Estimated by a model fitted to DFT

With ML-estimated r2SCAN+rVV10, we obtain for the PrH2 (111)/KBr (100) interface (remark: this method failed a lab check: work of separation) a work of separation per unit area of 0.25 J m-2.
With ML-estimated r2SCAN+rVV10, we obtain for Sr(001) on YF3(010) (β-YF3 structure) (remark: this method failed a lab check: a work of adhesion's change between two substrates) an interface separation energy of 0.48 J m-2.
Calculations on I-42m Cu2ZnGeSe4(001) on Cm InGa3N4(010) [wurtzite (11-20)] with ML-estimated r2SCAN+rVV10 yield a work of separation per unit area of 1.14 J m-2.
With ML-estimated r2SCAN+rVV10, we obtain for the La2GeI2 (0001)/PbTi3O7 (001) interface a work of separation per unit area of 0.27 J m-2.
Calculations on the Nb3Sn (100)/Ca4Bi2O (001) interface with ML-estimated r2SCAN+rVV10 (remark: this method failed a lab check: work of separation) yield a work of separation per unit area of 1.26 J m-2.
Calculations on F-43m ErNiSb(110) on Fm-3m PbTe(110) with ML-estimated r2SCAN+rVV10 yield a work of separation per unit area of 1.67 J m-2.
With ML-estimated r2SCAN+rVV10, we obtain for the NdSb (100)/MgSb2O6 (001) interface (remark: this method failed a lab check: work of separation) a work of separation per unit area of 2.92 J m-2.
Calculations on the Dy (0001)/MnTe (0001) interface with ML-estimated r2SCAN+rVV10 (remark: this method failed a lab check: work of separation) yield a work of separation per unit area of 1.75 J m-2.
With ML-estimated r2SCAN+rVV10, we obtain for the Ta2Se (001)/Ta2Se3 (10-1) interface a work of separation per unit area of 0.48 J m-2.
Calculations on Fd-3m Si(111) on F-43m LiZnN(110) with ML-estimated r2SCAN+rVV10 yield a work of separation per unit area of 2.23 J m-2.
Calculations on the WB2 (0001)/PrB6 (111) interface with ML-estimated r2SCAN+rVV10 yield a work of separation per unit area of 3.93 J m-2.
With ML-estimated r2SCAN+rVV10, we obtain for the CoAl (111)/Gd3BiO3 (001) interface (remark: this method failed a lab check: work of separation) a work of separation per unit area of 1.94 J m-2.
Calculations on the NbC (100)/BaAgP (10-10) interface with ML-estimated r2SCAN+rVV10 (remark: this method failed a lab check: work of separation) yield a work of separation per unit area of 0.88 J m-2.
With ML-estimated r2SCAN+rVV10, we obtain for P63/mcm Sc5Si3(0001) on Im-3m W(110) a work of separation per unit area of 4.09 J m-2.
With ML-estimated r2SCAN+rVV10, we obtain for Pm-3m RbCaF3(110) on I-42d CuAlSe2(110) a work of separation per unit area of 1 J m-2.
Calculations on the rock-salt NbN (100)/NdZn (110) interface with ML-estimated r2SCAN+rVV10 yield a work of separation per unit area of 2.02 J m-2.